Y2Au3Zn [Pmm2] by ML-r²SCAN -> highest plasma frequency 5.4 eV
MgFeInO4 [P21/m], (111) surface by ML-r2SCAN+U -> tensile surface stress averaged over directions 1.7 N/m
In$_2$Ti$_2$O$_5$ [P2, No. 3] by ML-r²SCAN -> estimated least direct gap 1.1 eV
AgLaI$_4$ [P2/m, No. 10] by ML-r2SCAN + spin-orbit coupling -> conduction spin splitting 0 meV